Estimates, from a fitted model

For each compound: ML-estimated electron effective mass [m₀]; ML-estimated band gap [eV]; ML-estimated melting temperature T_m [K]
ZnSe0.1S0.9 0.21 3.4 1800
Li2VGa3O8 6.0 3.6 1300